compound  symmetry  method  imaginary part of the interband dielectric function at 2 eV
tetragonal SrScIn2  P4/mmm  ML-r²SCAN  20.5
tetragonal NbCoPdGa  I-4m2  ML-r²SCAN  25.5